Values estimated by a neural network (not simulated directly).

With ML-r2SCAN meta-GGA, we obtain for IrGa on SiGe(001) an interface energy per unit area of 0.2 J/m^2. With ML-r2SCAN+rVV10 with HSE06 band edges, we obtain for Pb-terminated lead titanate (100) with a cobalt (0001) overlayer an n-type SBH of 1.1 eV. With an ML model of the study of adsorption in HSE06+D4 (starting from r2SCAN's structures), we obtain for a (110)-oriented ordered PbSe₀.₇₅S₀.₂₅ surface in Pmn2₁, orthorhombic an adsorption energy E_ads of OH calculated using HSE06 with the D4 dispersion correction of 1.1 eV. Calculations on the GaAs₁₋ₓSbₓ (x = 0.5)/In₀.₁₈₇₅Al₀.₈₁₂₅As₀.₇₅Sb₀.₂₅ interface grown on GaAs₀.₆₂₅P₀.₃₇₅(001) with ML-HSE06 + spin-orbit coupling (remark: this method failed a lab check) yield a conduction band lineup (In₀.₁₈₇₅Al₀.₈₁₂₅As₀.₇₅Sb₀.₂₅ measured from GaAs₀.₅Sb₀.₅) of -0.2 eV. With an ML model of the study of adsorption in HSE06 (starting from r2SCAN's structures), we obtain for a (11̄0)-oriented NaSb₆P₉ surface in P1̄, triclinic an energy of hydrogen adsorption with the Heyd–Scuseria–Ernzerhof (HSE06) functional of 0.1 eV. Calculations on ordered Sn₀.₅Si₀.₅ in C2/m, monoclinic with ML-r2SCAN meta-GGA yield an incompressibility of 60 GPa. With ML-r2SCAN meta-GGA, we obtain for K₂TiO₃ in Cmce, orthorhombic an ε(0) of 8. Calculations on a (0001)-oriented Cu₃VTe₃Se surface in R3m, rhombohedral with ML-r2SCAN meta-GGA yield an E_surf of 0.4 J/m^2. Calculations on a (102)-oriented Th₂InN surface in P4/nmm, tetragonal with ML-r2SCAN meta-GGA yield a work function Φ of 3.2 eV. With ML-HSE06 hybrid DFT, we obtain for InPO4 in C2221 an electronic contribution to the dielectric constant of 2.6. With ML-r2SCAN meta-GGA, we obtain for the P–C exchange defect in Ti₄CP₂ in Pbam, orthorhombic (charge: 0) an E_f (close antisite pair) of 2.3 eV. Calculations on a (202̄5)-oriented BaSrPdIn surface in R3m, rhombohedral with ML-DFT (PBEsol) yield an E_surf of 0.4 J/m^2. Calculations on CaFe₂O₄ in Pnma, orthorhombic (calculated at 300 K) with ML-r2SCAN+U yield an isotopically pure κph of 7 W/m·K. Calculations on CaZrO2 in P63/mmc with ML-r2SCAN meta-GGA yield an E_form of -3.0 eV per atom. Calculations on a single oxygen impurity atom in bcc Nb with ML-r2SCAN meta-GGA yield an E_sol relative to the pure solute element of -2.8 eV. With ML-r2SCAN meta-GGA, we obtain for CaSc in contact with hafnium silicate (remark: a learned potential made the glass) a work of separation with slabs frozen at the interface geometry of 3.0 J/m^2.